ML-r²SCAN gives Rb2Lu2Y2O7 (space group P-31m) a r2SCAN band gap before spin-orbit correction of 4.15 eV.

ML-r2SCAN+rVV10 gives Bi4Sr10O3 (space group Pmma) a vibrational Helmholtz free energy at 100 K of 15.4 meV/atom.

ML-r²SCAN gives ZnNaRb2F6 (space group I4/mmm) a theoretical density of 4.10 g/cm^3.

ML-r2SCAN shifted to the HSE06 gap gives RuTeSe (space group P2_1/c) a long-wavelength Δn of 0.36.

ML-r2SCAN+U gives GaMn2Y2GdAs6O24 (space group P-42m) an estimated slope of the minimum direct gap vs. ln(V/V0) of -1.99 eV.

ML-r²SCAN gives RbBe4Lu3O9 (space group Pnma) a stiffness matrix element C44 of 70.0 GPa.

ML-r²SCAN gives RuNiV2Nb2S8 (space group Imma) a spin polarization of the density of states at the Fermi level of 44 %.

ML-r²SCAN predicts that AlNbNi2 (space group P6_3/mmc) has a hydrostatic bulk modulus of 198 GPa.

ML-r²SCAN gives Si5Ni2Zn (space group I4/mmm) a width of the hyperbolic frequency range of 0.000 eV.

ML-r²SCAN gives Pd3Zr2Si (space group Fmmm) an ε2^inter(0.5 eV) of 66.

ML-r2SCAN+rVV10 predicts that Bi4Y2Se9 (space group P-3c1) has a ΔE(VB1–VB2) of 0.185 eV.

ML-HSE predicts that RhNiIO6 (space group P-31c) has an estimated band-gap energy (incl. SOC) of 2.65 eV.

ML-r2SCAN+rVV10 predicts that LaIn7Te8S4 (space group Cm) has an estimated spin-orbit-corrected direct band-gap energy of 1.42 eV.

ML-r²SCAN predicts that SnCo2Te3 (space group Pm) has a spin polarization of the density of states at the Fermi level of 46 %.

ML-r²SCAN gives Zn3Au5 (space group Immm) a magnetic moment per atom of 0.000 μ_B/atom.

ML-r²SCAN gives GaLaCaSe4 (space group Pnma) a pressure derivative of the band gap of -23 meV/GPa.